Estimated by a model fitted to DFT

estimated r2SCAN+rVV10 gives orthorhombic Nb₂B₃(111) on top of bcc Mo(111) a work of separation of 3.98 J/m².

estimated r2SCAN+rVV10 predicts that Pm-3m TbHg(111) on Fm-3m PtIn2(111) has a work of separation of 2.15 J/m².

estimated r2SCAN+rVV10 gives tetragonal Nb₅Se₄(110) on top of tetragonal Pr₂O₂Te(101) (remark: this method failed a lab check: work of separation) a work of separation of 0.76 J/m².

estimated r2SCAN+rVV10 gives cubic YH₂(110) on top of CsCl-type NdHg(100) a work of separation of 1.91 J/m².

estimated r2SCAN+rVV10 predicts that trigonal PtSe₂(0001) on top of cubic PrB₆(111) has a work of separation of 0.63 J/m².

estimated r2SCAN+rVV10 gives cubic Y₂Ti₂O₇(110) on top of cubic Li₂Se(110) a work of separation of 0.68 J/m².

estimated r2SCAN+rVV10 gives hexagonal MoN(112̄0) on top of hexagonal GaN(112̄0) (remark: this method failed a lab check: work of separation) a work of separation of 2.6 J/m².

estimated r2SCAN+rVV10 gives Ti(0001) on an Al-terminated Nb₂AlC(0001) substrate (remark: this method has passed no lab check, and failed one on pairs that react) a work of separation of 3.95 J/m².

estimated r2SCAN+rVV10 predicts that Ba(110) on a Si-terminated La₂SiO₅(010) substrate (remark: this method failed a lab check: a work of adhesion's change between two substrates) has a work of separation of 0.88 J/m².

estimated r2SCAN+rVV10 predicts that cubic Fe₄N(110) on top of L12 VIr₃(110) has a work of separation of 6.35 J/m².

estimated r2SCAN+rVV10 gives Im-3m W(110) on Pbcn FeAl3Si2(110) a work of separation of 4.11 J/m².

estimated r2SCAN+rVV10 gives Fm-3m Al(110) on Pnma NiSi(001) a work of separation of 2.44 J/m².